* 1L phosphorene supported on Cr (110): ML-r2SCAN+rVV10 with HSE06 band edges (remark: this method failed a lab check) n-SBH 0.63 eV
* Tl3Y on amorphous SiO2: ML-r2SCAN (remark: a learned potential made the glass) rigid work of separation 0.37 J/m^2
* Ba3Al2MoNO11 [R-3m, rhombohedral]: ML-r2SCAN (remark: without LO-TO splitting) top zone-centre optical mode 985 cm-1
* Rb2NaBiCl6 [P-1, triclinic]: ML-r2SCAN+rVV10 electron effective mass 0.99 m_e